Estimates for ideal, clean interfaces

When the orthorhombic V3B4(001)/tetragonal ZnGeP2(100) interface is calculated with surrogate r²SCAN+rVV10 (remark: this method failed a lab check: work of separation), the work of separation W_sep is 2.9 J/m^2.
When the cubic TiIr3(100)/cubic Fe4N(111) interface is calculated with surrogate r²SCAN+rVV10, the work of separation W_sep is 5.5 J/m^2.
We ran surrogate r²SCAN+rVV10 on the cubic TiW(111) [bcc (111)]/tetragonal Y2BiO2(103) interface and found that its work of separation W_sep is 2.1 J/m^2.
We ran surrogate r²SCAN+rVV10 on the tetragonal WSi2(110)/rhombohedral RbTbS2(10-11) interface (remark: this method failed a lab check: work of separation) and found that its work of separation W_sep is 0.8 J/m^2.
When the tetragonal Cu2CdGeTe4(001)/tetragonal Cu2CdSiTe4(001) interface is calculated with surrogate r²SCAN+rVV10, the work of separation W_sep is 0.6 J/m^2.
When the hexagonal Co(0001)/orthorhombic IrGe(001) interface is calculated with surrogate r²SCAN+rVV10, the work of separation W_sep is 3.2 J/m^2.
We ran surrogate r²SCAN+rVV10 on the hexagonal WC(10-10)/tetragonal Hf2Si(001) interface and found that its work of separation W_sep is 5.5 J/m^2.
When the hexagonal Tc(0001)/cubic ZrN(100) interface is calculated with surrogate r²SCAN+rVV10, the work of separation W_sep is 3.1 J/m^2.
When the hexagonal Ta5N6(0001)/InSe(0001) [P63/mmc] interface is calculated with surrogate r²SCAN+rVV10 (remark: this method failed a lab check: work of separation), the work of separation W_sep is 1.4 J/m^2.
When P-62m Pd2Si(11-21) on Fm-3m ThSe(100) is calculated with surrogate r²SCAN+rVV10, the work of separation W_sep is 2 J/m^2.
When the cubic LuRh2(110)/cubic Nb3Sn(110) interface is calculated with surrogate r²SCAN+rVV10, the work of separation W_sep is 5.9 J/m^2.
We ran surrogate r²SCAN+rVV10 on the tetragonal Ba2Nb5O9(001)/hexagonal TiSe(10-10) interface and found that its work of separation W_sep is 0.8 J/m^2.
When the cubic AlP(110)/monoclinic PbTi3O7(100) interface is calculated with surrogate r²SCAN+rVV10, the work of separation W_sep is 1.2 J/m^2.
When the cubic Mg2GeO4(110)/cubic TlBr(100) interface is calculated with surrogate r²SCAN+rVV10, the work of separation W_sep is 0.8 J/m^2.
We ran surrogate r²SCAN+rVV10 on the SiO2(100) [P41212]/cubic Tl2PtCl6(110) interface and found that its work of separation W_sep is 1.1 J/m^2.
When the tetragonal Mo2B(001)/tetragonal CoPt(001) interface is calculated with surrogate r²SCAN+rVV10, the work of separation W_sep is 5.7 J/m^2.
We ran surrogate r²SCAN+rVV10 on the cubic Au(100)/tetragonal IrO2(110) interface and found that its work of separation W_sep is 1.7 J/m^2.
When the hexagonal ZrNi3(0001)/tetragonal CoSn2(100) interface is calculated with surrogate r²SCAN+rVV10, the work of separation W_sep is 2.6 J/m^2.
When the cubic Ca(100)/cubic HfRu(111) interface is calculated with surrogate r²SCAN+rVV10, the work of separation W_sep is 2.7 J/m^2.
We ran surrogate r²SCAN+rVV10 on the orthorhombic Pd3S(001)/cubic TbHg(100) interface and found that its work of separation W_sep is 4 J/m^2.
When the tetragonal AgLaOS(102)/orthorhombic PbBi2S4(001) interface is calculated with surrogate r²SCAN+rVV10, the work of separation W_sep is 1.1 J/m^2.
We ran surrogate r²SCAN+rVV10 on the cubic K(110)/tetragonal NbIr(110) interface and found that its work of separation W_sep is 1 J/m^2.
We ran surrogate r²SCAN+rVV10 on the hexagonal NiSb(0001)/cubic Al(100) interface and found that its work of separation W_sep is 3.1 J/m^2.
When the cubic TlBr(100)/tetragonal InGaAs2(001) [zincblende (100)] interface is calculated with surrogate r²SCAN+rVV10, the work of separation W_sep is 0.5 J/m^2.
When the hexagonal Sr(0001)/hexagonal Tb(10-10) interface is calculated with surrogate r²SCAN+rVV10, the work of separation W_sep is 1.2 J/m^2.
We ran surrogate r²SCAN+rVV10 on the tetragonal TiAl(110)/rhombohedral PtCoO2(0001) interface and found that its work of separation W_sep is 6.6 J/m^2.
We ran surrogate r²SCAN+rVV10 on R-3 La4Ti3O12(10-14) on F-43m AlP(100) and found that its work of separation W_sep is 2.1 J/m^2.
When Pm-3m PrCd(110) on Fm-3m Pd(100) is calculated with surrogate r²SCAN+rVV10, the work of separation W_sep is 4 J/m^2.
When P4/n SrBr2(110) on P-3m1 MgI2(0001) is calculated with surrogate r²SCAN+rVV10, the work of separation W_sep is 0.2 J/m^2.
We ran surrogate r²SCAN+rVV10 on the hexagonal Ti3SiC2(0001)/rhombohedral Pt3Te4(0001) interface and found that its work of separation W_sep is 2.8 J/m^2.
We ran surrogate r²SCAN+rVV10 on Im-3m Mo(110) on P3121 BeF2(10-11) (remark: this method failed a lab check: work of separation) and found that its work of separation W_sep is 0.8 J/m^2.
We ran surrogate r²SCAN+rVV10 on Fm-3m LuS(100) on P63/mmc LaSeF(10-10) (remark: this method failed a lab check: work of separation) and found that its work of separation W_sep is 0.8 J/m^2.